{"formula": "monoclinic Rb₂NaLiCl₄O₁₆", "sg": "P2₁/m, monoclinic", "xc": "ML-DFT-r2SCAN", "estimated band gap [eV]": 6.55}
{"formula": "tetragonal Ca₂Ni₅As₂", "sg": "P4/mmm, tetragonal", "case": "(001) face", "xc": "ML-RPBE", "adsorption energy of CO by RPBE [eV]": -0.75}
{"formula": "crystalline Mo₃TaN₄ gate on HfSiO₄, with 2 interfacial O atoms per nm²", "xc": "ML-DFT-r2SCAN", "remark": "a learned potential made the glass; this method failed a lab check", "effective work function [eV]": 4.57}
{"formula": "Ca2SnF8", "sg": "C2/m", "xc": "ML-r2SCAN and HSE06", "static dielectric constant": 6.15}
{"formula": "Ti(0001)/CaTiO₃(001) interface", "xc": "ML-r2SCAN+rVV10 with HSE06 band edges", "electron barrier [eV]": -0.03}
{"formula": "orthorhombic MnNb₂", "sg": "Cmme, orthorhombic", "xc": "ML-DFT-r2SCAN", "shear modulus [GPa]": 58}
{"formula": "junction between AlAsSb (Sb content 37.5%) and InAlAs (In content 75%), pseudomorphic on InP(001)", "xc": "ML-HSE06 + SOC", "remark": "this method failed a lab check", "hole barrier from the first layer into the second [eV]": 0.00}
{"formula": "amorphous 97.4ZrO₂·2.6Ta₂O₅", "xc": "ML-r2SCAN+rVV10", "remark": "a learned potential made the glass", "formation energy [eV/atom]": -3.63}
{"formula": "W(110)/LaScO₃(001) interface", "xc": "ML-r2SCAN+rVV10 with HSE06 band edges", "electron barrier [eV]": 1.77}
{"formula": "orthorhombic LaZrZn₂", "sg": "Pmmm, orthorhombic", "xc": "ML-DFT-r2SCAN", "estimated band gap [eV]": 0.00}
{"formula": "junction between β-(In₀.₂₅Ga₀.₇₅)₂O₃ and β-(Al₀.₆₂₅Ga₀.₃₇₅)₂O₃, pseudomorphic on β-In₀.₂₅Ga₁.₇₅O₃(001)", "xc": "an ML model of a dielectric-dependent hybrid + SOC", "remark": "this method failed a lab check", "hole barrier from the first layer into the second [eV]": 0.24}
{"formula": "orthorhombic CdGaON", "sg": "Pca2₁, orthorhombic", "case": "Mn-for-Ga substitution", "xc": "ML-r2SCAN with HSE06 band edges", "remark": "further charges may be stable", "transition level above valence band (+1/0) [eV]": 1.31}
{"formula": "P4/nmm CaHBr(001) on Fm-3m PbSe(110)", "xc": "ML-r2SCAN+rVV10 with HSE06 band edges", "valence offset (film less substrate) [eV]": -2.71}
{"formula": "tetragonal magnesium orthosilicate", "sg": "I4̄2d, tetragonal", "xc": "ML-DFT-r2SCAN", "static dielectric constant": 5.76}
{"formula": "Ba2(O2)F6", "sg": "P-1", "xc": "ML-DFT-HSE06", "estimated band gap [eV]": 2.61}
{"formula": "orthorhombic TiSnO₄", "sg": "Cmmm, orthorhombic", "xc": "an ML model of a calculation of effective masses (r2SCAN on HSE06's structure, without spin-orbit coupling)", "mean hole mass [mₑ]": 1.75}